Values estimated by a neural network for possibly hypothetical materials (not calculations):

In$_{2}$MnO$_{4}$ [P2$_{1}$/c] / ML-r2SCAN+rVV10 / energy of formation: -1.88 eV per atom
ScAl$_{3}$N$_{4}$ (010) (Cm) [wurtzite (11-20)] on top of SrZn$_{2}$As$_{2}$ (10$\bar{1}$1) (P$\bar{3}$m1) / ML-r2SCAN+rVV10 with HSE06 band edges / valence offset (film less substrate): -2.44 eV
a-La$_{0.54}$Si$_{0.46}$O$_{1.603}$N$_{0.084}$ / an ML model of a learned potential / density: 4.80 g/cm³
La$_{2}$GaZn$_{3}$ [C2/c] / ML-r2SCAN / plasma frequency: 2.76 eV
HfTiS$_{4}$ [P2/m] / ML-r2SCAN+rVV10 / estimated band gap: 0.47 eV
Rb$_{2}$SrZrSe$_{4}$ [P2/m] / ML-r2SCAN+rVV10 / energy of formation: -1.77 eV per atom
TiMnAl6 [P4/mmm] / ML-r2SCAN / energy of formation: -0.32 eV per atom
Fm-3m HfN(100) on P63mc CdSe(10-10), fit 3 / ML-r2SCAN+rVV10 (remark: this method failed a lab check) / work of separation: 1.14 J/m²
Pr$_{6}$Ge$_{4}$S$_{17}$ [P$\bar{1}$] / ML-r2SCAN / mean electron mass: 2.49 electron masses
Sr$_{4}$Zn$_{4}$In$_{3}$Ga$_{3}$ [I4mm] / ML-r2SCAN / plasma frequency: 3.99 eV
amorphous 55.5Ta$_{2}$O$_{5}$·26.4Bi$_{2}$O$_{3}$·18.2ZnO / ML-r2SCAN+rVV10 (remark: a learned potential made the glass) / density: 8.01 g/cm³
amorphous La0.8Ta0.2O1.7 on monolayer MoSe2 / ML-r2SCAN with hybrid band edges (remark: a learned potential made the glass; this method failed a lab check) / electron barrier: 3.24 eV
film of YNi$_{3}$ on In$_{2}$AsP (110) / ML-r2SCAN with HSE06 band edges (remark: this method failed a lab check) / electron barrier: -0.22 eV
ScAsS3 [Cmc21], Sc migration by the interstitial mechanism, charge: 2, path: the easiest / ML-r2SCAN+rVV10 on a learned potential's paths / migration barrier: 1.39 eV
Y$_{2}$Zr$_{3}$InRh$_{2}$ [P4/mmm] / ML-r2SCAN / bulk modulus: 98 GPa
In0.125Al0.1875Ga0.6875N/Al0.75Ga0.25N on GaN(0001) / ML-HSE06+SOC (remark: this method failed a lab check) / hole barrier from the first layer into the second: 0.45 eV
film of Ti$_{3}$Ir on AlSb (001) / ML-r2SCAN / interface energy: 0.50 J/m²
NbN (100) (Fm$\bar{3}$m)/P (010) (Cmce) interface / ML-r2SCAN+rVV10 with HSE06 band edges (remark: this method failed a lab check) / electron barrier: 0.17 eV
Ta$_{5}$O$_{4}$ [C2/m] / ML-r2SCAN+rVV10 / shear modulus: 125 GPa
Pr$_{2}$Si$_{2}$S$_{7}$ [P$\bar{1}$] / ML-r2SCAN (remark: without LO-TO splitting) / top optical phonon: 587 cm⁻¹
Ta$_{8}$Al$_{2}$V$_{9}$(100) slab [P4/n] / ML-r2SCAN / work function: 4.00 eV
amorphous 61.1Al$_{2}$O$_{3}$·15.9Y$_{2}$O$_{3}$·23ZrO$_{2}$ / ML-r2SCAN+rVV10 (remark: a learned potential made the glass) / formation energy: -3.41 eV/atom
Pnma HfSi(001) on Pmc21 ScAlN2(010) [wurtzite (10-10)] / ML-r2SCAN+rVV10 with HSE06 band edges (remark: this method failed a lab check) / electron barrier: 1.79 eV
amorphous 66SiO$_{2}$·29SrO·5TiO$_{2}$ / ML-r2SCAN (remark: a learned potential made the glass) / formation energy: -3.06 eV/atom
two-layer SiCPH$_{3}$O$_{3}$ / ML-r2SCAN+rVV10 (remark: this method failed a lab check) / work of separation: 0.160 J/m²
a-Si$_{48}$Se$_{43}$S$_{9}$ / ML-r2SCAN+rVV10 (remark: a learned potential made the glass) / Young's modulus: 28.6 GPa
TaCoRuSn [F$\bar{4}$3m] / ML-r2SCAN / shear modulus: 87 GPa
CuPd (110) coating on Ni$_{2}$Si (101) (Co2Si type) / ML-r2SCAN+rVV10 (remark: this method failed a lab check) / work of separation: 3.66 J/m²
Ac2TlIn [Fm-3m] / ML-r2SCAN / estimated band gap: 0.00 eV
BaNiTeO6 [P312] / ML-r2SCANh (remark: without LO-TO splitting) / top optical phonon: 710 cm⁻¹
vanadium (V) [Pm$\bar{3}$n], dilute As dopant / ML-r2SCAN / heat of solution from its element: -1.84 eV
Cu$_{6}$PtGe [Pm$\bar{3}$] / ML-r2SCAN / energy of formation: -0.09 eV per atom